| crystal | symmetry | case | method | remark | result |
|---|---|---|---|---|---|
| BeNiB | I4$_1$/a, No. 88 | - | ML-DFT (r2SCAN) | - | shear modulus 100 GPa |
| C$_{10}$H$_{10}$N$_4$PtS$_4$ | P$\bar{1}$, No. 2 | (1$\bar{1}$3) facet | ML-r²SCAN+rVV10 | - | ionization energy 5.35 eV |
| Fm-3m LiBr(110) on Fm-3m HfO2(111) | - | - | ML-r²SCAN+rVV10 with HSE06 band edges | - | valence band offset of LiBr with respect to HfO$_2$ 0.77 eV |
| I41md TaAs(001) on C2/c BiVO4(010) | - | - | ML-r²SCAN+rVV10 with HSE06 band edges | this method failed a lab check | n-type SBH 0.38 eV |
| melt-quenched amorphous Co-Zr-B (23 at.% Zr and 21 at.% B, balance Co) | - | - | ML-DFT (r2SCAN) | a learned potential made the glass; the modulus is about 15% above a fully relaxed glass's | elastic modulus (E) 154 GPa |
| AuCd$_2$InTe$_4$ | I$\bar{4}$, No. 82 | neutral Te vacancy, Te-rich limit | ML-DFT (r2SCAN) | - | defect formation energy 1.95 eV |
| Rh$_3$Ag$_2$Ga | P4/mmm, No. 123 | - | ML-DFT (r2SCAN) | - | B$_0$ 175 GPa |
| Mg2Mn3Ag6Sn7Se19 | P3m1 | - | ML-DFT (r2SCAN) | - | formation energy per atom -0.54 eV/atom |
| LaNb$_3$B$_6$O$_{18}$ | P6$_3$/m, No. 176 | - | ML-DD-r²SCANH with spin-orbit coupling | - | estimated band-gap energy 6.13 eV |
| FrPbTaS$_4$ | P2$_1$/m, No. 11 | - | ML-r²SCAN+rVV10 | - | electron effective mass m* 1.41 m0 |
| 1L-Sb$_2$Te$_3$ supported on Re(10$\bar{1}$0) | - | - | ML-r²SCAN+rVV10 with HSE06 band edges | this method failed a lab check | n-type SBH -0.10 eV |
| Rb$_3$Sr$_2$CeO$_6$ | C2/m, No. 12 | - | ML-DFT (r2SCAN) | - | B$_0$ 61 GPa |